Surrogate-model predictions

[ML-predicted HSE06] monoclinic HfO2 in P21/c, Sr on Hf's site next to interstitial K: Eb (energy cost of separating the pair) for Sr_Hf⁺¹ + K_i⁺¹ -> (Sr_Hf-K_i)⁺² = 0.15 eV